Estimates for ideal, clean interfaces

surrogate r²SCAN+rVV10 run on Ni(111) deposited on NiB(110) finished: work of separation = 3.49 J/m^2